Estimates, from a fitted model

Columns: ML-estimated polycrystalline shear modulus [GPa]; ML-estimated highest optical mode frequency [cm-1]; ML-estimated thermal conductivity κ [W/(cm K)]; ML-estimated melting point [K]; ML-estimated θ_D [K]
Ca0.99Sr0.01Pd5: 55 275 0.406 1800 304
Ba2FeB4F18: 17.1 1090 0.0163 710 297
BaCd3F8: 27.9 401 0.0141 1300 295
Ba2MnSb2: 18.5 197 0.0117 1400 179
Ti3Si0.59Ge0.41C2: 135 682 0.323 2500 739
TeF6: 7.7 734 0.0191 260 179
Li4Nd3Ge3.6Bi0.4: 43.7 357 0.0370 1500 315
KPr0.75La0.25Te2: 16.1 152 0.0133 1500 176
Ge2SN2: 51 813 0.181 1400 442
Sm4Mg3Ti4NiO18: 80 773 0.0227 2000 538
Zr3SiC2: 123 613 0.278 2700 595
cubic TiC0.32N0.68 [Fm-3m]: 200 650 0.478 3200 931
Al0.1B0.9As: 107 731 2.31 1800 606
Mg2Al3H2N5: 58 2171 0.092 1500 663
Pd0.9Fe0.1: 58 216 0.490 1600 288
FeCrCu: 69 291 0.239 1400 422
C6H4CrB3O4S: 10.5 3196 0.0386 740 321
Cr2GeB: 107 623 0.181 1600 565
Sn0.8Tl0.2: 10.6 111 0.263 500 133
TiCrB: 150 660 0.403 2200 721
CaAl0.2Ni4.8: 62 333 0.354 1500 412
TaCr: 84 295 0.51 2400 353
hexagonal Zr4AlN3 [P63/mmc]: 111 539 0.103 2600 545
Al2Fe3Ge3O12: 84 871 0.0410 1700 606
Mo0.98Cr0.02Pd2: 90 228 0.389 1800 367
B0.01C0.99: 494 1385 13.0 2300 2090
NbCo: 81 285 0.158 1700 382
Zn2LiAlSi2: 59 364 0.067 1100 499
SrRuS3: 32.3 381 0.0213 1400 294
K2Hf6S13: 19.9 391 0.0298 1700 211
Mg0.92Ni4Sb8.13Sn3.87: 40.4 236 0.189 980 266
H2N: 6.8 3485 0.0427 250 340